Estimated by a model fitted to DFT

compound	functional	remark	result
P63/mcm Nb5N6(10-10) on P4/mbm Hf3Ge2(100)	ML-estimated r2SCAN+rVV10	-	interface separation energy 4.29 J/m²
Pnma IrSi(010) on P6/mmm VB2(10-11)	ML-estimated r2SCAN+rVV10	-	interface separation energy 3.26 J/m²
Ti3Ge(110) (I-4) on top of LuIr2(110) (Fd-3m)	ML-estimated r2SCAN+rVV10	-	interface separation energy 4.41 J/m²
Zr5Al3C(10-10) (P63/mcm) on top of AgCuS(110) (Cmcm)	ML-estimated r2SCAN+rVV10	this method failed a lab check: work of separation	interface separation energy 2.62 J/m²
IrGe4(10-11) (P3121) on top of FePt(001) (P4/mmm)	ML-estimated r2SCAN+rVV10	-	interface separation energy 3.91 J/m²
PdF4(110) (Fdd2) on top of La4Ti3O12(0001) (R-3)	ML-estimated r2SCAN+rVV10	-	interface separation energy 1.41 J/m²
LaSe(100) (Fm-3m) on top of VN(100) (Fm-3m)	ML-estimated r2SCAN+rVV10	-	interface separation energy 1.4 J/m²
YPo(100) (Fm-3m) on top of TiN(100) (Fm-3m)	ML-estimated r2SCAN+rVV10	-	interface separation energy 0.84 J/m²
MoSe2(0001) (P63/mmc) on top of LaLuO3(100) (Pnma)	ML-estimated r2SCAN+rVV10	-	interface separation energy 0.47 J/m²
Rb2O(110) (Fm-3m) on top of CuGaSe2(110) (I-42d)	ML-estimated r2SCAN+rVV10	-	interface separation energy 1.11 J/m²
C2/m TaSb2(20-1) on P4/mmm TiAl(101)	ML-estimated r2SCAN+rVV10	-	interface separation energy 2.26 J/m²
P4/nmm ZrSiS(001) on Pm-3m NbIr3(110)	ML-estimated r2SCAN+rVV10	-	interface separation energy 2.4 J/m²
C2/c Ta6S(001) on Pm-3m RbCaF3(110)	ML-estimated r2SCAN+rVV10	this method failed a lab check: work of separation	interface separation energy 1.05 J/m²
I4/mcm Ir3Si(110) on Immm K2PtS2(011)	ML-estimated r2SCAN+rVV10	this method failed a lab check: work of separation	interface separation energy 1.48 J/m²
CoAl(110) bonded to rhenium trioxide-structured ReO3(110)	ML-estimated r2SCAN+rVV10	this method has passed no lab check, and failed one on pairs that react	work of interfacial separation per unit area 1.26 J/m²
Pm-3m PrB6(111) on P-3m1 Ba5Ta4O15(0001)	ML-estimated r2SCAN+rVV10	this method failed a lab check: work of separation	interface separation energy 0.83 J/m²